According to ML-r²SCAN shifted to the HSE06 gap, Na2Co2MnO6 in C2/m has a Δn at 589 nm of 0.36.
According to ML-r²SCAN+U+rVV10 shifted to the HSE06 gap, RbMnGeBr5 in Pbcn has a Δn at 589 nm of 0.055.
According to ML-r²SCAN+rVV10 shifted to the HSE06 gap, Ra2Sb2S6 in P2_1/c has a Δn at 589 nm of 0.240.
According to ML-r²SCAN shifted to the HSE06 gap, CaMgZr2N4 in Cmcm has a Δn at 589 nm of 0.26.
According to ML-r²SCAN+rVV10 shifted to the HSE06 gap, Na2Sc2TeSe4S in C2 has a Δn at 589 nm of 1.24.
According to ML-r²SCAN+U shifted to the HSE06 gap, Mn2(SO4)3 in I4/mmm has a Δn at 589 nm of 0.161.
At the ML-r²SCAN+U+rVV10 shifted to the HSE06 gap level, Rb2MoBr5At in Fmm2 shows a Δn at 589 nm of 0.43.
According to ML-r²SCAN shifted to the HSE06 gap, Rb2In2B2P4O16(OH)2 in P-1 has a Δn at 589 nm of 0.0172.
According to ML-r²SCAN shifted to the HSE06 gap, Ca2EuPaO6 in P2_1/c has a Δn at 589 nm of 0.049.
According to ML-r²SCAN+rVV10 shifted to the HSE06 gap, C8Mg12F6N4O6S2Zn in P-1 has a Δn at 589 nm of 0.33.
At the ML-r²SCAN shifted to the HSE06 gap level, OsBeAl in Cc shows a Δn at 589 nm of 0.63.
According to ML-r²SCAN shifted to the HSE06 gap, Cs3NaOs2O8 in C222_1 has a Δn at 589 nm of 0.129.
According to ML-r²SCAN shifted to the HSE06 gap, Mn2Nb2O7 in C2/m has a Δn at 589 nm of 0.093.
At the ML-r²SCAN+rVV10 shifted to the HSE06 gap level, K3Bi3PuS8 in R-3m shows a Δn at 589 nm of 0.45.
According to ML-r²SCAN+rVV10 shifted to the HSE06 gap, Te14H24Cu2Ca18 in P-1 has a Δn at 589 nm of 0.247.
At the ML-r²SCAN shifted to the HSE06 gap level, Ca3GaP3 in Cmcm shows a Δn at 589 nm of 0.31.
At the ML-r²SCAN+rVV10 shifted to the HSE06 gap level, Rb2LiSbS4 in I-42m shows a Δn at 589 nm of 0.063.
According to ML-r²SCAN shifted to the HSE06 gap, BaIn4Se7 in Pmn2_1 has a Δn at 589 nm of 0.152.
According to ML-r²SCAN+U shifted to the HSE06 gap, CsLiMn2Au2O8 in P-1 has a Δn at 589 nm of 0.45.
At the ML-r²SCAN shifted to the HSE06 gap level, CaAuF6 in C2/m shows a Δn at 589 nm of 0.37.
According to ML-r²SCAN+U+rVV10 shifted to the HSE06 gap, Cu3OsBr6Cl4 in Pbcn has a Δn at 589 nm of 0.82.
According to ML-r²SCAN shifted to the HSE06 gap, AgMg(CO3)2 in P-1 has a Δn at 589 nm of 1.23.
At the ML-r²SCAN+rVV10 shifted to the HSE06 gap level, NaTl3Ce2O6 in C2/m shows a Δn at 589 nm of 0.137.
At the ML-r²SCAN shifted to the HSE06 gap level, Zr3Ni4Sb2As2 in I-42m shows a Δn at 589 nm of 0.184.